Surrogate-model predictions

{"compound": "Bi2Ru2O7(100) [Fd-3m] covered by MoP(10-10) [P-6m2]", "method": "ML-estimated r2SCAN+rVV10", "work of separation [J/m²]": 1.3}
{"compound": "Al(001) coating on Mo2C(101)", "method": "ML-estimated r2SCAN+rVV10", "remark": "this method has passed no lab check, and failed one on pairs that react", "work of separation [J/m²]": 3.7}
{"compound": "Zn(0001) [P63/mmc] covered by Mo2C(010) [Pbcn]", "method": "ML-estimated r2SCAN+rVV10", "work of separation [J/m²]": 3}
{"compound": "CdSe(100) [F-43m] covered by V3S(110) [I-42m]", "method": "ML-estimated r2SCAN+rVV10", "remark": "this method failed a lab check: work of separation", "work of separation [J/m²]": 1.3}
{"compound": "SrSb2O6(11-20) [P-31m] covered by K3Bi(0001) [P63/mmc]", "method": "ML-estimated r2SCAN+rVV10", "work of separation [J/m²]": 0.8}
{"compound": "HgF2(111) [Fm-3m] covered by Pb3O4(100) [Pbam]", "method": "ML-estimated r2SCAN+rVV10", "work of separation [J/m²]": 0.8}
{"compound": "TiAl(101) coating on Bi2O3(010)", "method": "ML-estimated r2SCAN+rVV10", "remark": "this method failed a lab check: a work of adhesion's change between two substrates", "work of separation [J/m²]": 1.7}
{"compound": "PtSi(100) [Pnma] covered by PdCoO2(0001) [R-3m]", "method": "ML-estimated r2SCAN+rVV10", "work of separation [J/m²]": 4.6}
{"compound": "CdSnAs2(110) [I-42d] covered by YAg(110) [Pm-3m]", "method": "ML-estimated r2SCAN+rVV10", "remark": "this method failed a lab check: work of separation", "work of separation [J/m²]": 2}
{"compound": "C(111) [Fd-3m] covered by InSe(0001) [P63/mmc]", "method": "ML-estimated r2SCAN+rVV10", "work of separation [J/m²]": 0.8}
{"compound": "Zn(0001) coating on PtSi(011)", "method": "ML-estimated r2SCAN+rVV10", "remark": "this method has passed no lab check, and failed one on pairs that react", "work of separation [J/m²]": 1.7}
{"compound": "Bi2Se3O10(100) [C2/c] covered by NbIr(110) [P4/mmm]", "method": "ML-estimated r2SCAN+rVV10", "remark": "this method failed a lab check: work of separation", "work of separation [J/m²]": 3.9}
{"compound": "Cu(001) coating on RuB2(210)", "method": "ML-estimated r2SCAN+rVV10", "remark": "this method has passed no lab check, and failed one on pairs that react", "work of separation [J/m²]": 3.2}
{"compound": "P63/mmc Cr2AlC(0001) on Fd-3m LaRu2(111)", "method": "ML-estimated r2SCAN+rVV10", "work of separation [J/m²]": 3.1}
{"compound": "YSi(010) [Cmcm] covered by TaB(001) [Cmcm]", "method": "ML-estimated r2SCAN+rVV10", "work of separation [J/m²]": 3.4}
{"compound": "AgScO2(01-12) [R-3m] covered by TiAl(101) [P4/mmm]", "method": "ML-estimated r2SCAN+rVV10", "remark": "this method failed a lab check: work of separation", "work of separation [J/m²]": 2.6}